According to ML-r²SCAN+rVV10, the In (101)/ZrS₃ monolayer junction has a rigid work of separation of 0.41 J m⁻².

According to ML-r²SCAN+rVV10, the HfSiS/α-In₂Se₃ monolayer (tetrahedral In down) junction has a rigid work of separation of 0.29 J m⁻².

At the ML-r²SCAN+rVV10 level, monolayer ZrSe2 on Tl(10-10) shows a rigid work of separation of 0.54 J m⁻².

At the ML-r²SCAN+rVV10 level, monolayer PbI2 on TiN(100) shows a rigid work of separation of 0.40 J m⁻².

At the ML-r²SCAN+rVV10 level, the PdTe₂/PdS₂ monolayer junction shows a rigid work of separation of 0.30 J m⁻².

According to ML-r²SCAN+rVV10, monolayer PdS2 on Ta(110) has a rigid work of separation of 6.44 J m⁻².

At the ML-r²SCAN+rVV10 level, monolayer SnSe on Pt(110) shows a rigid work of separation of 3.30 J m⁻².

At the ML-r²SCAN+rVV10 level, the In (101)/SnS monolayer junction shows a rigid work of separation of 0.50 J m⁻².

According to ML-r²SCAN+rVV10, the In (101)/MoSe₂ monolayer junction has a rigid work of separation of 0.44 J m⁻².

At the ML-r²SCAN+rVV10 level, monolayer PbI2 on Cu(100) shows a rigid work of separation of 0.48 J m⁻².

At the ML-r²SCAN+rVV10 level, the ZrSiS/HfSe₂ monolayer junction shows a rigid work of separation of 0.27 J m⁻².

According to ML-r²SCAN+rVV10, the Ni (111)/WS₂ monolayer junction has a rigid work of separation of 1.23 J m⁻².

According to ML-r²SCAN+rVV10, the graphite/SnO monolayer junction has a rigid work of separation of 0.22 J m⁻².

At the ML-r²SCAN+rVV10 level, the Sb (011̄2)/ZrSe₂ monolayer junction shows a rigid work of separation of 0.36 J m⁻².

At the ML-r²SCAN+rVV10 level, the Ni (111)/MoS₂ monolayer junction shows a rigid work of separation of 1.46 J m⁻².

According to ML-r²SCAN+rVV10, the Td-WTe₂/BiOI monolayer junction has a rigid work of separation of 0.21 J m⁻².

According to ML-r²SCAN+rVV10, the Td-MoTe₂/ZrSe₃ monolayer junction has a rigid work of separation of 0.31 J m⁻².

At the ML-r²SCAN+rVV10 level, the Pb (110)/Sb₂Te₃ monolayer junction shows a rigid work of separation of 0.47 J m⁻².

According to ML-r²SCAN+rVV10, monolayer Bi2Se3 on Mo(111) has a rigid work of separation of 4.45 J m⁻².

At the ML-r²SCAN+rVV10 level, the Ir (111)/ZrSe₂ monolayer junction shows a rigid work of separation of 1.40 J m⁻².

At the ML-r²SCAN+rVV10 level, monolayer ZrS3 on ZrTe2 shows a rigid work of separation of 0.27 J m⁻².

At the ML-r²SCAN+rVV10 level, the Sn (100)/PtTe₂ monolayer junction shows a rigid work of separation of 0.53 J m⁻².

At the ML-r²SCAN+rVV10 level, the Re (0001)/ZrNCl monolayer junction shows a rigid work of separation of 0.45 J m⁻².

At the ML-r²SCAN+rVV10 level, the Pb (111)/WSi₂N₄ monolayer junction shows a rigid work of separation of 0.31 J m⁻².

According to ML-r²SCAN+rVV10, the VTe₂/BiOBr monolayer junction has a rigid work of separation of 0.23 J m⁻².

According to ML-r²SCAN+rVV10, the Al (111)/PdSe₂ monolayer junction has a rigid work of separation of 2.28 J m⁻².

According to ML-r²SCAN+rVV10, monolayer α-In2Se3 (tetrahedral In down) on ZrN(100) has a rigid work of separation of 1.58 J m⁻².

At the ML-r²SCAN+rVV10 level, the VSe₂/BiOBr monolayer junction shows a rigid work of separation of 0.24 J m⁻².

According to ML-r²SCAN+rVV10, the Pd (111)/GeS monolayer junction has a rigid work of separation of 2.32 J m⁻².

According to ML-r²SCAN+rVV10, the Ir (110)/ZrS₂ monolayer junction has a rigid work of separation of 2.36 J m⁻².

According to ML-r²SCAN+rVV10, the Ti₃C₂Cl₂/ZrS₃ monolayer junction has a rigid work of separation of 0.27 J m⁻².

At the ML-r²SCAN+rVV10 level, the Rh (100)/ZrS₂ monolayer junction shows a rigid work of separation of 2.31 J m⁻².